Machine-learning estimates, not calculations

Compound & Symmetry & Case & Method & Migration barrier [eV] \\
\hline
ZnTe & F-43m & Ta migration by the interstitial mechanism, zinc-blende, charge +3 & surrogate hybrid DFT (HSE06) & 1.6 \\
SiC & P63mc & vanadium migration by the interstitial mechanism, 4H, charge +2 & surrogate hybrid DFT (HSE06) & 3.22 \\
ZrO$_2$ & P2$_1$/c, monoclinic & diffusion of the $\mathrm{C_{O}}$-$\mathrm{V_{O}}$ complex, monoclinic, 2+ charge state & ML-predicted DFT (r2SCAN) & 2.25 \\
ZnSe & F-43m, cubic & diffusion of the $\mathrm{In_{Zn}}$-$\mathrm{V_{Zn}}$ complex, zinc-blende, 1- charge state & ML-predicted DFT (r2SCAN) & 1.53 \\
ZnS & F-43m & Si migration by the interstitial mechanism, zinc-blende, charge +4 & ML-predicted hybrid DFT (HSE06) & 1.97 \\
HfO$_2$ & P2$_1$/c, monoclinic & migration of the Ag interstitial, monoclinic, neutral charge state & ML-predicted DFT (r2SCAN) & 2.13 \\
Ge & Fd-3m, cubic & migration of the Co interstitial, diamond-cubic, 2+ charge state & ML-DFT (r2SCAN) & 0.38 \\
CaF$_2$ & Fm-3m, cubic & diffusion of the $\mathrm{N_{F}}$-$\mathrm{V_{F}}$ complex, fluorite-type, 1+ charge state & estimated DFT (r2SCAN) & 1.17 \\
HfZrO$_4$ & Pc, monoclinic & migration of the Ta interstitial, ordered ferroelectric, 2+ charge state & ML-estimated DFT (r2SCAN) & 2.32 \\
CdTe & F-43m, cubic & diffusion of the $\mathrm{Hf_{Cd}}$-$\mathrm{V_{Cd}}$ complex, zinc-blende, neutral charge state & estimated DFT (r2SCAN) & 1.36 \\
GeO$_2$ & P3$_1$21, trigonal & migration of the Cr interstitial, α-quartz, neutral charge state & surrogate DFT (r2SCAN) & 0.66 \\
TiO$_2$ & I4$_1$/amd, tetragonal & migration of the Lu interstitial, anatase, 3+ charge state & ML-predicted DFT (r2SCAN) & 1.54 \\
GaP & F-43m, cubic & migration of the Mo interstitial, zinc-blende, 2+ charge state & ML-estimated DFT (r2SCAN) & 1.32 \\